These calculated values have been blurred a little, so none is exact

monoclinic HfO2 [P21/c], W on the Hf site beside a Sr atom occupying a Hf site by approximate HSE06 → fixed-charge binding energy (q = -3) -0.73 eV